Surrogate-model predictions

- HfZrO4 (hafnium zirconate) (Pc, monoclinic), substitutional B on the Hf site complexed with substitutional Ti on the Hf site, ordered alloy phase: ML-predicted HSE06 (remark: shallow levels aren't counted) (-1/-2) double acceptor level above the valence band 3.95 eV
- zinc-blende ZnSe (F-43m), Al on Zn's site next to Cu on Zn's site: estimated HSE06 (remark: shallow levels aren't counted) (+1/0) donor level above the valence band 0.24 eV
- alpha-Al2O3 (R-3c), Cl on O's site next to interstitial Cu: estimated HSE06 (remark: shallow levels aren't counted) (+4/+3) transition level above the valence band 0.51 eV
- 4H-carborundum, substitutional B on the C site complexed with substitutional Ni on the Si site: ML-HSE06 (remark: shallow levels aren't counted) (+1/0) donor level above the valence band 0.44 eV
- wurtzite GaN (P63mc), Ag on Ga's site next to Si on Ga's site: ML-estimated HSE06 (remark: shallow levels aren't counted) (0/-1) acceptor level above the valence band 1.25 eV
- wurtzite aluminium nitride (P6_3mc, hexagonal), substitutional O on the N site complexed with substitutional Re on the Al site: estimated HSE06 (remark: shallow levels aren't counted) (+4/+3) transition level above the valence band 0.08 eV
- diamond cubic elemental silicon (Fd-3m, cubic), Mg substitutional complexed with an O substitutional: ML-predicted HSE06 (remark: shallow levels aren't counted) (+1/0) donor level above the valence band 0.07 eV
- cubic gallium monophosphide, substitutional N on the P site complexed with substitutional Ti on the Ga site: estimated HSE06 (remark: shallow levels aren't counted) (0/-1) acceptor level above the valence band 1.74 eV